Approximate values from a learned model for real and hypothetical materials (not first-principles results):

orthorhombic IrRuY (Imma, orthorhombic)
functional: ML-r²SCAN
rigidity modulus: 66 GPa

MgSr2O4 (C2/c)
functional: ML-r2SCAN+U
rigidity modulus: 50 GPa

NbFeBeAl (F-43m)
functional: ML-r²SCAN
rigidity modulus: 91 GPa

rhombohedral Os3CoTa3NbSb4 (R3m, rhombohedral)
functional: ML-r²SCAN
rigidity modulus: 80 GPa

tetragonal PbBaF4 (P4/mmm, tetragonal)
functional: ML-r²SCAN
rigidity modulus: 24.9 GPa

orthorhombic Cd7Al6BeS17 (Ccce, orthorhombic)
functional: ML-r2SCAN+rVV10
rigidity modulus: 21.3 GPa

monoclinic ScSbSe4 (P2_1/m, monoclinic)
functional: ML-r2SCAN+D4
rigidity modulus: 15.7 GPa

rhombohedral Cu7Rh18Au6Sr (R32, rhombohedral)
functional: ML-r²SCAN
rigidity modulus: 66 GPa